Values estimated by a neural network for possibly hypothetical materials

ML-r²SCAN gives Ba3TiZr2O9 in P-1 (at 300 K) a median MFP of heat-carrying phonons of 5 nm.
ML-r2SCAN+rVV10 gives monoclinic Ge1 Mg1 Te2 in Pm (300 K) a median MFP of heat-carrying phonons of 17 nm.
ML-r²SCAN predicts that monoclinic B2 Br1 Mg2 O6 Yb1 in P21/m (300 K) has a median MFP of heat-carrying phonons of 18 nm.
ML-r²SCAN gives Ba2Ho(LaO3)2Cl in P21/m (at 300 K) a median MFP of heat-carrying phonons of 14 nm.
ML-r²SCAN predicts that monoclinic Eu3 Nb4 O16 Sc1 in Cc (300 K) has a median MFP of heat-carrying phonons of 23 nm.
ML-r²SCAN predicts that orthorhombic F3 Y1 in Cmcm (300 K) has a median MFP of heat-carrying phonons of 13 nm.
ML-r2SCAN+rVV10 predicts that trigonal As1 Ga1 Ge1 Te1 in P3m1 (300 K) has a median MFP of heat-carrying phonons of 88 nm.
ML-r²SCAN predicts that monoclinic C9H14O2 in P21 (300 K) has a median MFP of heat-carrying phonons of 11 nm.
ML-r²SCAN predicts that trigonal Ba3 Ge1 O9 Zr2 in P-3m1 (300 K) has a median MFP of heat-carrying phonons of 32 nm.
ML-r²SCAN gives rhombohedral Na1 O6 Ta1 W1 in R3 (300 K) a median MFP of heat-carrying phonons of 14 nm.
ML-r2SCAN+rVV10 gives CuMgInTe3 in Cm (at 300 K) a median MFP of heat-carrying phonons of 130 nm.
ML-r²SCAN predicts that cubic S1 Se3 Zn4 in P-43m (300 K) has a median MFP of heat-carrying phonons of 229 nm.
ML-r²SCAN predicts that hexagonal Nb1 O4 Tl3 in P63 (300 K) has a median MFP of heat-carrying phonons of 9 nm.
ML-r2SCAN+U gives SiPO4 in C2/m (at 300 K) a median MFP of heat-carrying phonons of 29 nm.
ML-r2SCAN+U gives triclinic B2 Mg1 Mn1 O5 in P-1 (300 K) a median MFP of heat-carrying phonons of 23 nm.
ML-r2SCAN+U predicts that monoclinic Ca1 O17 Si2 V7 in P21/m (300 K) has a median MFP of heat-carrying phonons of 18 nm.
ML-r2SCAN+rVV10 gives tetragonal Ga2 Mg1 Se4 in P-42m (300 K) a median MFP of heat-carrying phonons of 62 nm.
ML-r²SCAN predicts that monoclinic Ba2 Ce1 O6 Th1 in P21/c (300 K) has a median MFP of heat-carrying phonons of 12 nm.
ML-r2SCAN+U gives Li2CoGeO4 in P63/mmc (at 300 K) a median MFP of heat-carrying phonons of 37 nm.
ML-r²SCAN predicts that rhombohedral Lu2 Mg1 O6 Pd1 in R-3 (300 K) has a median MFP of heat-carrying phonons of 12 nm.
ML-r²SCAN predicts that triclinic Ac7 Cl7 O8 Pb1 in P1 (300 K) has a median MFP of heat-carrying phonons of 18 nm.
ML-r²SCAN predicts that cubic Br3 Se4 V1 in P-43m (300 K) has a median MFP of heat-carrying phonons of 10 nm.
ML-r2SCAN+rVV10 predicts that cubic Ca1 La1 Pt1 Sb1 in F-43m (300 K) has a median MFP of heat-carrying phonons of 6 nm.
ML-r2SCAN+rVV10 gives ZnGeSb2 in I-42d (at 300 K) a median MFP of heat-carrying phonons of 264 nm.